Values estimated by a neural network for possibly hypothetical materials

ML-r2SCAN run on CuNiSe4(110) surface (C2/m) finished: adsorption energy of H by r2SCAN = 0.06 eV
ML-r2SCAN with HSE06 band edges run on YPt2 on In2AsP(001) (remark: this method failed a lab check) finished: electron barrier = -0.24 eV
ML-r2SCAN with HSE06 band edges run on GdB2 on Ge(110) (remark: this method failed a lab check; 4f levels left out) finished: electron barrier = 0.53 eV
ML-r2SCAN+rVV10 run on CaMgSbF (R-3m) finished: bulk modulus = 52 GPa